Rough figures, taken from calculations and perturbed at random

compound; space group; case; method; remark; result
HfO2; Pca21; C on O's site next to Zr on Hf's site; approximate HSE06; "the host may rearrange around C_O–Zr_Hf(+4); C_O–Zr_Hf(+4) may not be converged; the host may rearrange around C_O(+4)"; energy lowering upon pairing, C_O(+4) + Zr_Hf(0) → C_O–Zr_Hf(+4) 0.48 eV
wurtzite GaN; -; 1NN complex of substitutional Ca on the Ga site with an interstitial F atom; approximate HSE06; "Ca_Ga–F_i can rearrange into a lower defect; F_i can rearrange into a lower defect"; binding energy (attraction positive) for Ca_Ga(-1) + F_i(-1) → Ca_Ga–F_i(-2) 0.28 eV
theta-Al2O3; C2/m; first-neighbour pair formed by one H atom in an interstitial position and Ga occupying one Al site; approximate HSE06; -; binding energy evaluated at mid-gap 0.31 eV